Formula & Space group & Functional & Logarithmic derivative of the magnetic moment with respect to volume \\
\hline
MgMnCuO4 & Pbcn & ML-r2SCAN+U & 0.37 \\
VRh4B2 & R-3m & ML-r2SCAN & 4.85 \\
Hf3AlCo36Ni12B24 & I4mm & ML-r2SCAN & 2.75 \\
BiMn3(BO3)4 & C2 & ML-r2SCAN+U & 0.23 \\
Co4Pt5Pd & P4/mmm & ML-r2SCAN & 0.39 \\
La2CoNi3 & P63/mmc & ML-r2SCAN & 2.08 \\
NiH23C14Br2N11 & P21/c & ML-r2SCAN+rVV10 & -0.04 \\
BaSrVF7 & P21/c & ML-r2SCAN+U & 0.01 \\
Ni2Rh & P-3m1 & ML-r2SCAN & 0.86 \\
Ni9In2Ga & P4/mmm & ML-r2SCAN & 1.08 \\
Mn24ZnGa8Ir3 & P-62m & ML-r2SCAN & 0.70 \\
Hf4V2O13 & Ima2 & ML-r2SCAN+U & 0.51 \\